Formula & Method & Mass density [g cm⁻³] \\
\hline
glassy Ga0.14Ge0.21As0.27S0.38 & an ML model of a learned potential & 3.89 \\